Surrogate-model predictions for materials that may not exist

When rhombohedral PdRa₄O₆ in R-3c is calculated with ML-r2SCAN+rVV10, the shear modulus is 37.4 GPa.